Estimated by a model fitted to DFT

At the estimated r2SCAN+rVV10 level, the Ta5Si3(110) [I4/mcm]/Si2N2O(110) [Cmc2_1] interface (remark: this method failed a lab check: work of separation) shows a work of separation (WoS) of 2.94 J/m².
According to estimated r2SCAN+rVV10, Im-3m Nb(100) on I4/mcm CsN3(100) (remark: this method failed a lab check: work of separation) has a work of separation (WoS) of 1.18 J/m².
At the estimated r2SCAN+rVV10 level, the GdTaO4(001) [P2/c]/La2Sn2O7(100) [Fd-3m] interface shows a work of separation (WoS) of 1.53 J/m².
According to estimated r2SCAN+rVV10, Pm-3m PrB6(111) on Fd-3m YRh2(111) has a work of separation (WoS) of 2.78 J/m².
At the estimated r2SCAN+rVV10 level, the PdHg(101) [P4/mmm]/Y2C(0001) [R-3m] interface shows a work of separation (WoS) of 2.75 J/m².
At the estimated r2SCAN+rVV10 level, the Ba3SnO(100) [Pm-3m]/Ca2Ta2O7(100) [Fd-3m] interface (remark: this method failed a lab check: work of separation) shows a work of separation (WoS) of 1.38 J/m².
According to estimated r2SCAN+rVV10, Pm-3m ScPt3(111) on F-43m SiGe(110) (remark: this method failed a lab check: work of separation) has a work of separation (WoS) of 3.23 J/m².
At the estimated r2SCAN+rVV10 level, P4/mbm V3B2(100) on P63/mmc AgAlO2(10-10) (remark: this method failed a lab check: work of separation) shows a work of separation (WoS) of 2.38 J/m².
According to estimated r2SCAN+rVV10, Al3Sc(111) on top of Mg-terminated KMgF3(001) (remark: this method failed a lab check: a work of adhesion's change between two substrates) has an interfacial cleavage energy of 0.57 J/m².
At the estimated r2SCAN+rVV10 level, the InBi(001) [P4/nmm]/WSi2(001) [I4/mmm] interface shows a work of separation (WoS) of 1.01 J/m².
According to estimated r2SCAN+rVV10, the ZrRu(100) [Pm-3m]/Y5Ge3(10-10) [P6_3/mcm] interface has a work of separation (WoS) of 3.71 J/m².
At the estimated r2SCAN+rVV10 level, the MgH2(110) [P4_2/mnm]/SiC(110) [F-43m] interface shows a work of separation (WoS) of 2.12 J/m².